Neural-network predictions

monoclinic C$_2$H$_4$O$_2$F$_2$ (#14) by ML-r²SCAN+rVV10 → hole mass 8.1 m_e
melt-quenched amorphous Si–Ca–Ti–O (19.4 at.% Si, 14.1 at.% Ca, 4.6 at.% Ti and 62 at.% O) by ML-r²SCAN+rVV10 (remark: a learned potential made the glass) → Young's modulus 72 GPa
a-NbScHf (atomic ratio Nb:Sc:Hf = 81:10:9) by ML-r2SCAN (remark: a learned potential made the glass; the modulus is about 15% above a fully relaxed glass's) → Young's modulus 87 GPa
(10$\bar{1}$0)-oriented trigonal UPb$_2$BaRb$_2$O$_9$ surface (#165) by ML-r2SCAN → surface energy 0.81 J/m²